Values estimated by a neural network for materials that may not exist (not first-principles results)

Task: estimate the ML-r2SCAN meta-GGA result for the Sc-Ta-Pd compound ScTaPd₂ [#51].
Answer: interband ε2 (3 eV) 10.3

Task: estimate the ML-r2SCAN meta-GGA result for Sr₂Ca₃Si₃Sb₂Pt₄Au₂ [#160].
Answer: interband ε2 (3 eV) 9.3

Task: estimate the ML-r2SCAN meta-GGA result for Mg₃ScNb₃Zn₂Pd₉ [#156].
Answer: interband ε2 (3 eV) 13.8

Q: What does ML-r2SCAN meta-GGA give for the Zr-Rh-Au compound ZrRh₃Au₂ [#117]?
A: The interband ε2 (3 eV) is 18.7.

Q: What does ML-r2SCAN meta-GGA give for Y2Ir2Ga3 [C2/m]?
A: The interband ε2 (3 eV) is 12.5.

Task: estimate the ML-r2SCAN meta-GGA result for the Nb-Mn compound Nb₃Mn [#51].
Answer: interband ε2 (3 eV) 18.5

Task: estimate the ML-r²SCAN+rVV10 result for SrTeBi₂ [#62].
Answer: interband ε2 (3 eV) 13.9

Task: estimate the ML-r2SCAN meta-GGA result for the Fe-Ir-Sc compound FeIr₂Sc₄ [#166].
Answer: interband ε2 (3 eV) 11.8

Task: estimate the ML-r2SCAN meta-GGA result for calcium aluminum rhodium silicide (Ca₂AlRh₅Si₂) [#127].
Answer: interband ε2 (3 eV) 9.5

Task: estimate the ML-r2SCAN meta-GGA result for the Mg-Co-Re-Ir compound MgCo₂ReIr₄ [#187].
Answer: interband ε2 (3 eV) 23.2

Q: What does ML-r2SCAN meta-GGA give for LaFe3Zn9 [C2/m]?
A: The interband ε2 (3 eV) is 14.3.

Task: estimate the ML-r2SCAN meta-GGA result for lanthanum hafnium scandium antimonide (La₆Hf₂ScSb₂₇) [#123].
Answer: interband ε2 (3 eV) 15.4

Task: estimate the ML-r2SCAN meta-GGA result for iridium gallium silicide (IrGa₆Si₂) [#12].
Answer: interband ε2 (3 eV) 24.6

Task: estimate the ML-r2SCAN meta-GGA result for the Cr-Co-Ag-Ir compound Cr₁₃Co₃AgIr₃ [#225].
Answer: interband ε2 (3 eV) 25.2

Q: What does ML-r2SCAN meta-GGA give for Ag₄TeF₃ [#139]?
A: The interband ε2 (3 eV) is 2.15.

Task: estimate the ML-r2SCAN meta-GGA result for Ca4SnAl [P4/mmm].
Answer: interband ε2 (3 eV) 8.4